Learned estimates of DFT results for materials that may not exist:

Q: What does ML-r²SCAN+rVV10 with HSE06 band edges give for the KAs (001)/YOF (01$\bar{1}$2) heterojunction?
A: The valence-band offset (KAs minus YOF) is 4.88 eV.

Q: What does ML-r²SCAN+rVV10 with HSE06 band edges give for Pd (001) deposited on ZnTiO$_{3}$ (0001) (ilmenite structure)?
A: The n-type SBH is 2.43 eV.